ML-DFT (r2SCAN) predicts that Cs₂Be₄TeAs₂O₁₂ in F4̄3m (temperature: 300) has an isotopically pure average lattice thermal conductivity at 300 K (r2SCAN, BTE) of 2.08 W/(m·K).
ML-DFT (r2SCAN) gives Mg₂BeNiRu₂ in P4mm a bulk modulus B of 113 GPa.
ML-hybrid DFT (HSE06) predicts that Pd5S8 in F-43m has an estimated Eg of 0.00 eV.
ML-r2SCAN+rVV10 predicts that a neutral Ti vacancy (V_Ti) in TiTe₂ in C2/m (Ti-rich regime) has an E_form of 3.68 eV.
ML-r2SCAN+rVV10 with HSE06 band edges predicts that Cu on Cd's site in CdTe in F-43m (in the growth that favours it most) (remark: further charges may be stable) has an energy of defect formation with the Fermi level at the gap centre of 0.30 eV.
ML-hybrid DFT (HSE06) gives Li3CaCuTe3 in P21/m an estimated Eg of 2.27 eV.
ML-r2SCAN+rVV10 with HSE06 band edges predicts that NbIr(101) (P4/mmm) on gallium antimonide (110) (F4̄3m) (remark: this method failed a lab check) has an n-type Schottky barrier of 0.38 eV.
ML-r2SCAN with HSE06 band edges predicts that the copper(II) sulfide/6H-SiC(0001) metal-semiconductor junction (remark: this method failed a lab check) has an n-type Schottky barrier of 0.71 eV.
ML-r2SCAN+rVV10 with HSE06 band edges gives the hafnium ditelluride–single-layer WSSe (S side down) interface (remark: this method failed a lab check) an n-type Schottky barrier of 0.84 eV.
ML-r2SCAN+rVV10 gives non-crystalline C₈₁H₁₉ (mass density 2.653 g cm⁻³) (remark: a learned potential made the glass) an E_form of 0.45 eV atom⁻¹.
ML-HSE06 + SOC predicts that ZnS0.125Se0.875/AlP on GaAs(110) (remark: this method failed a lab check) has a valence band offset ΔEv (positive if lower in AlP) of -0.18 eV.
ML-DFT (r2SCAN) gives Ca₄Ni₃Cu in I4/mmm a bulk modulus B of 47.7 GPa.
ML-DFT (r2SCAN) predicts that the Ti₃Au/zinc telluride (110) metal-semiconductor junction has an interfacial energy γ of 0.66 J m⁻².
ML-r2SCAN+rVV10 with HSE06 band edges gives I41/a NbO2(100) on Fd-3m Si(110) a valence band offset ΔEv (positive if lower in Si) of -0.59 eV.
ML-r2SCAN+U gives a LaTiO₃(010) slab in P2₁/m a surface energy γ of 0.99 J m⁻².
ML-DFT (r2SCAN) gives Rb₂BiBO₄ in P3̄m1 a mh of 2.52 m_e.
ML-DFT (r2SCAN) gives a-Al₂O₃ with a crystalline Zr₃TiN₄ overlayer (remark: a learned potential made the glass) an unrelaxed interfacial separation energy per unit area of 1.63 J m⁻².
ML-r2SCAN+rVV10 predicts that Sr₂La₂Se₅ in Cmce (temperature: 300 K) has a phonon thermal conductivity of the isotopically pure crystal of 1.36 W/(m·K).
ML-DFT (r2SCAN) predicts that a BaIrSi₂(010) slab in C222₁ has a surface energy γ of 0.95 J m⁻².
ML-DFT (r2SCAN) gives a-Mo₆₃Au₁₅Si₂₂ (at.%) (remark: a learned potential made the glass) an E_form of 0.07 eV atom⁻¹.
an ML model of the study of a defect (r2SCAN, against HSE06's band edges) predicts that a H interstitial (Hᵢ) in GaAlSbAs in R3m (remark: further charges may be stable) has a defect formation energy at mid-gap under the most favorable growth conditions of 1.69 eV.
ML-r2SCAN+rVV10 with HSE06 band edges predicts that monolayer SnO on HfTe2 (remark: this method failed a lab check) has an n-type Schottky barrier of 2.63 eV.
ML-r2SCAN+rVV10 predicts that the Ta-terminated aluminium diboride-structured tantalum diboride (0001)/platinum(001) interface (remark: this method failed a lab check) has an ideal work of separation of 6.31 J m⁻².
an ML model of a dielectric-dependent hybrid + SOC gives KTaO3/YAl0.5Lu0.5O3 on NdScO3(001) (remark: this method failed a lab check) a valence band offset ΔEv (positive if lower in YAl₀.₅Lu₀.₅O₃) of -0.16 eV.